Crystal & Symmetry & Theory & Remark & Result \\
\hline
Ge$_{29}$As$_{20}$Sb$_{8}$S$_{43}$ glass & - & ML-r2SCAN+D3 & a learned potential made the glass & estimated band gap E$_{g}$ excluding band-tail states 1.56 eV \\
NaBiS2 & P41212 & ML-HSE06 with spin-orbit coupling & - & estimated band-gap energy 1.19 eV \\
BePd on ZnO(000-1) & - & ML-r2SCAN with HSE06 band edges & this method failed a lab check & electron barrier height 0.31 eV \\
tetragonal Ca$_{8}$InN$_{5}$Te$_{4}$Ti$_{3}$ & #139 & ML-hybrid DFT (HSE06) & - & heat of formation -1.39 eV per atom \\